Calculated results with some random noise added

Compound  Space group  Case  Theory  Remark  Result
4H-SiC  -  chlorine–oxygen defect pair (Cl_{C}–O_{i})  approximate HSE06 hybrid DFT  -  acceptor level (0/-) above E_v 3.17 eV
baddeleyite-type HfO2  -  aluminum–niobium defect pair (Al_{Hf}–Nb_{Hf})  approximate HSE06 hybrid DFT  -  donor level (+/0) above E_v 0.64 eV
diamond cubic Si  No. 227  germanium–tellurium defect pair (Ge_{Si}–Te_{Si})  approximate HSE06 hybrid DFT  -  association energy (Ge_{Si}^{×} + Te_{Si}^{••} → (Ge_{Si}–Te_{Si})^{••}, positive = bound) 0.2 eV
wurtzite GaN  -  arsenic–lithium defect pair (As_{N}–Li_{Ga})  approximate HSE06 hybrid DFT  As_N–Li_Ga(+4) can rearrange into a lower defect; As_N–Li_Ga(+4) may not be converged; As_N–Li_Ga(+2) can rearrange into a lower defect; As_N–Li_Ga(+2) has rearranged away from the named sites; As_N–Li_Ga can rearrange into a lower defect; a lower state of As_N–Li_Ga(+4) may be missing  transition level (4+/2+) above E_v 0.08 eV